Crystal & Functional & Remark & CBM of the second layer relative to the first layer [eV] \\
\hline
ZnSe1−xTex (x = 0.6875)/InxAl1−xP (x = 0.375) heterojunction on InP(110) & ML-HSE06 + spin-orbit coupling & this method failed a lab check & -0.38 \\
InxAl1−xP (x = 0.75)/InxGa1−xAs (x = 0.9375) heterojunction on InP(110) & ML-HSE06 + spin-orbit coupling & this method failed a lab check & -0.64 \\
InAs1−xPx (x = 0.875)/InxAl1−xAs (x = 0.8125) heterojunction on InP(110) & ML-HSE06 + spin-orbit coupling & this method failed a lab check & -0.10 \\
CdSe/GaAs1−xPx (x = 0.5625) heterojunction on GaAs(001) & ML-HSE06 + spin-orbit coupling & this method failed a lab check & 0.88 \\
InAs1−xPx (x = 0.5)/AlAs1−xSbx (x = 0.625) heterojunction on GaAs(001) & ML-HSE06 + spin-orbit coupling & this method failed a lab check & 0.43 \\
GaP1−xSbx (x = 0.5625)/HgxMg1−xS (x = 0.5625) heterojunction on Zn0.4375Mg0.5625Se(001) & ML-HSE06 + spin-orbit coupling & this method failed a lab check & -0.91 \\
Si1−xGex (x = 0.28125)/Ge heterojunction on Si0.875Ge0.125(001) & ML-HSE06 + spin-orbit coupling & this method failed a lab check & 0.31 \\
In0.0625Al0.875Ga0.0625As/AlAs1−xPx (x = 0.6875) heterojunction on Ge(110) & ML-HSE06 + spin-orbit coupling & this method failed a lab check & -0.24 \\
ZnxCd1−xSe (x = 0.0625)/MgSe1−xTex (x = 0.5) heterojunction on ZnTe(001) & ML-HSE06 + spin-orbit coupling & this method failed a lab check & 1.44 \\
InxGa1−xAs (x = 0.125)/Zn0.5625Cd0.3125Mg0.125S0.3125Se0.6875 heterojunction on InP(001) & ML-HSE06 + spin-orbit coupling & this method failed a lab check & 0.31 \\
Si1−xGex (x = 0.25)/Si1−xGex (x = 0.84375) heterojunction on Ge(110) & ML-HSE06 + spin-orbit coupling & this method failed a lab check & 0.31 \\
Hg0.625Zn0.375Se0.0625Te0.9375/CdS1−xTex (x = 0.625) heterojunction on ZnTe(001) & ML-HSE06 + spin-orbit coupling & this method failed a lab check & 0.25 \\